Estimates, from a fitted model

# ML-estimated bulk modulus [gigapascals]; ML-estimated hardness [GPa]
Cs1.84Rb0.16HgBr4 = 10.1 0.348
AlCoCu2 = 154 4.23
Sr5ZnSi2Tc2O14 = 130 9.3
Mg0.98Fe0.02O = 166 9.2
Al2Ge3Mg3O12 = 161 13.5
KGaSi2O6 = 75 9.5
Sr2MnO3 = 101 5.5
KTb5O8 = 129 8.3
Ti0.6Hf0.4H2 = 131 6.0
ErAsO4 = 144 6.6
B2Se4Cd = 57 3.81
BaNi8Se4 = 89 3.65
Mg0.9Mn0.1O2H2 = 43.6 2.91
Lu3CoTe3S = 58 3.12
Co4GdP12 = 152 12.2
CsYF4 (I41/a) = 40.2 1.66
Sc2Sn2O7 = 206 14.3
Zn0.96Cu0.03Pb0.0099Ba0.0001CO3 = 126 4.62
Ba0.98Sr0.02TiO3 (P4mm) = 123 6.4
InScSe3 = 35.4 1.95
TiGe = 135 8.4
NiH2MoO5 = 61 4.01
RbBi = 14.9 0.63
Te4Ge3 = 31.3 1.38
Ni4Pd3 = 182 1.56
YbCuO3 = 148 8.3
MnV5Ir = 213 8.3
VSb = 84 3.94
Sr5Co3 = 19.4 1.22
CaZr5Co = 76 3.64
Lu2Os2O7 = 205 13.8
Sm2SnS4 = 69 2.51